Calculated results with some random noise added

approximate HSE06 run on monoclinic ZrO2, Li on interstitial sites, q = +1 finished: migration barrier (within the (1 0 0) plane) = 1.69 eV
approximate r2SCAN run on zinc-blende ZnSe, diffusing He interstitials in charge state 0 finished: migration barrier (in all three dimensions) = 0.37 eV
approximate r2SCAN run on Ge [Fd-3m], interstitial Co atoms [+1], diamond-cubic, unpaired electrons: 2 (remark: The search reached its limit of time before it had tried every likely hop, so a lower path is likelier than usual) finished: long-range migration barrier (in all three dimensions) = 0.04 eV